These calculated values have been blurred a little, so none is exact

[approximate HSE06] monoclinic HfO2, Mg in place of one Hf atom paired with a Zr atom occupying a Hf site: complex binding energy for total charge -2 = 0.23 eV
[approximate HSE06] 4H-SiC (P63mc), N substituting for C adjacent to an extra N atom between lattice sites (remark: N_i can rearrange into a lower defect): binding energy for N_C(+1) + N_i(0) → N_C–N_i(+1) = 0.16 eV
[approximate HSE06] α-quartz SiO2, Ge_Si-S_O pair (remark: Ge_Si–S_O(+3) may not be converged; the host may rearrange around Ge_Si–S_O(+3)): (+3/+1) level measured from the valence band maximum = 0.19 eV
[approximate r2SCAN] α-Al2O3, Mo interstitial, q = +2, unpaired electrons: 2 (remark: 1 of the search's elastic bands or relaxations gave no result, which could hide a lower path): migration enthalpy (along [0 0 1]) = 3.59 eV